Machine-learning estimates, not calculations

## film of InNbO4(010) on ZnO2H2(001)
ML-predicted r²SCAN+rVV10 results
work of separation: 1.7 J/m²

## Pm-3m MgPd(111) on P-3m1 Pr2O3(0001)
ML-predicted r²SCAN+rVV10 results
remark: this method failed a lab check: work of separation
work of separation: 1.2 J/m²

## P4/mmm FeNi(001) on R-3c AlF3(01-12)
ML-predicted r²SCAN+rVV10 results
remark: this method failed a lab check: work of separation
work of separation: 0.7 J/m²

## film of NbPd3(001) on AlInAs2(001) [zincblende (100)]
ML-predicted r²SCAN+rVV10 results
remark: this method failed a lab check: work of separation
work of separation: 2.3 J/m²

## F-43m AlAs(110) on P-43m Cu3TaTe4(110)
ML-predicted r²SCAN+rVV10 results
work of separation: 0.7 J/m²

## film of Ag(111) on CaTiO3(100)
ML-predicted r²SCAN+rVV10 results
remark: this method failed a lab check: work of separation
work of separation: 0.8 J/m²

## film of Tc(0001) on YVO4(100)
ML-predicted r²SCAN+rVV10 results
remark: this method failed a lab check: work of separation
work of separation: 1.2 J/m²

## Pm-3m Ti3AlC(111) on Pm-3m ScPt3(111)
ML-predicted r²SCAN+rVV10 results
work of separation: 5.2 J/m²

## Fm-3m Ag(100) on Ia-3 In2O3(100)
ML-predicted r²SCAN+rVV10 results
remark: this method failed a lab check: work of separation
work of separation: 1.2 J/m²

## film of SrPd5(11-21) on Zr2InN(0001)
ML-predicted r²SCAN+rVV10 results
work of separation: 4.1 J/m²

## P42/mnm RuO2(100) on Pmmn Ag3Sn(021)
ML-predicted r²SCAN+rVV10 results
work of separation: 1.3 J/m²

## film of BiInO3(010) on Ba2NF(10-14)
ML-predicted r²SCAN+rVV10 results
work of separation: 1 J/m²

## film of Cu2HgSiSe4(010) on SrMg2As2(10-11)
ML-predicted r²SCAN+rVV10 results
work of separation: 0.5 J/m²

## film of Ti5Si3(10-10) on rhombohedral LaAlO3(11-20)
ML-predicted r²SCAN+rVV10 results
remark: this method failed a lab check: work of separation
work of separation: 2.4 J/m²

## Cmcm Pd3S(110) on Pm-3m PdCu3(110)
ML-predicted r²SCAN+rVV10 results
work of separation: 3.3 J/m²

## film of TiH2(101) on NbAs2(10-1)
ML-predicted r²SCAN+rVV10 results
work of separation: 1.6 J/m²